{"formula": "AgBiZrSe4", "sg": "Imma", "xc": "ML-DFT-r2SCAN", "ω_max [cm^-1]": 231}
{"formula": "Ca2CuInSe5", "sg": "Cmc21", "xc": "ML-DFT-r2SCAN", "ω_max [cm^-1]": 253}
{"formula": "Zn4NF5", "sg": "C2/m", "xc": "ML-DFT-r2SCAN", "ω_max [cm^-1]": 708}
{"formula": "BaLaIr2O8", "sg": "R-3", "xc": "ML-DFT-r2SCAN", "ω_max [cm^-1]": 771}
{"formula": "BaSrLuBiO6", "sg": "F-43m", "xc": "ML-DFT-r2SCAN", "ω_max [cm^-1]": 749}
{"formula": "Ac4SbSi2O8Br", "sg": "P21/m", "xc": "ML-r²SCAN+rVV10", "ω_max [cm^-1]": 991}
{"formula": "Sr2TmSbO6", "sg": "P21/c", "xc": "ML-DFT-r2SCAN", "ω_max [cm^-1]": 755}
{"formula": "SrIr2S4", "sg": "Pnma", "xc": "ML-DFT-r2SCAN", "ω_max [cm^-1]": 412}